ML estimates for materials that may not exist (not simulated directly).

Ba2MoO3F4 (space group Cc) was studied in ML-r2SCAN, where its equivalent Debye temperature for the first phonon frequency moment equals 533 K.
Within ML-r2SCAN+U, Ba3Ni2O5 (space group Immm, No. 71) is found to have an equivalent Debye temperature for the first phonon frequency moment of 472 K.